K2ZrSe3(001) surface (space group Cmcm), from the bulk band edges by ML-r2SCAN => IP 4.98 eV
CaSn3Te4 (space group Cmcm) by ML-HSE06 => predicted E_g 0.39 eV